# Values estimated by a neural network for possibly hypothetical materials (not first-principles results)

ML-r2SCAN with HSE06 band edges predicts that V3Si on β-Ga2O3(001) (remark: this method failed a lab check) has a Schottky barrier Φ$_p$ of 4.15 eV.
ML-r2SCAN with HSE06 band edges gives the HfNi$_2$Ga/3C-SiC (100) interface (remark: this method failed a lab check) a Schottky barrier Φ$_p$ of 1.66 eV.
ML-r2SCAN with HSE06 band edges gives the NbO/AlGaAs$_2$ (110) interface (remark: this method failed a lab check) a Schottky barrier Φ$_p$ of 0.72 eV.
ML-r2SCAN with HSE06 band edges gives the Er$_5$Si$_3$/Si (111) interface, with Hf segregated at the interface (remark: this method failed a lab check; 4f levels left out) a Schottky barrier Φ$_p$ of 0.87 eV.
ML-r2SCAN with HSE06 band edges predicts that the Pd$_5$In$_3$/AlN (000$\bar{1}$) interface (remark: this method failed a lab check) has a Schottky barrier Φ$_p$ of 1.79 eV.
ML-r2SCAN with HSE06 band edges predicts that TaV2 on AlN(0001) (remark: this method failed a lab check) has a Schottky barrier Φ$_p$ of 2.90 eV.
ML-r2SCAN with HSE06 band edges gives the PtIn$_2$/Ga$_2$AsP (001) interface (remark: this method failed a lab check) a Schottky barrier Φ$_p$ of 0.58 eV.
ML-r2SCAN with HSE06 band edges predicts that the HfOs/β-Ga$_2$O$_3$ (100) interface (remark: this method failed a lab check) has a Schottky barrier Φ$_p$ of 4.06 eV.
ML-r2SCAN with HSE06 band edges gives the ScPd$_2$Ga/AlGaN$_2$ (10$\bar{1}$0) interface (remark: this method failed a lab check) a Schottky barrier Φ$_p$ of 2.52 eV.
ML-r2SCAN with HSE06 band edges gives the Ta$_2$B/SiGe (110) interface (remark: this method failed a lab check) a Schottky barrier Φ$_p$ of 0.47 eV.
ML-r2SCAN with HSE06 band edges predicts that the V$_3$Pd/F-terminated diamond (100) interface (remark: this method failed a lab check) has a Schottky barrier Φ$_p$ of 4.50 eV.
ML-r2SCAN with HSE06 band edges predicts that Rh on β-Ga2O3(100) (remark: this method failed a lab check) has a Schottky barrier Φ$_p$ of 3.39 eV.
ML-r2SCAN with HSE06 band edges gives the TiNi/Si (100) interface, with Sb segregated at the interface (remark: this method failed a lab check) a Schottky barrier Φ$_p$ of 0.81 eV.
ML-r2SCAN with HSE06 band edges gives TiTe on AlGaAs2(110) (remark: this method failed a lab check) a Schottky barrier Φ$_p$ of 0.81 eV.
ML-r2SCAN with HSE06 band edges gives ZrRu2 on ZnTe(110) (remark: this method failed a lab check) a Schottky barrier Φ$_p$ of 1.08 eV.
ML-r2SCAN with HSE06 band edges gives the FeGe/AlGaAs$_2$ (110) interface (remark: this method failed a lab check) a Schottky barrier Φ$_p$ of 0.90 eV.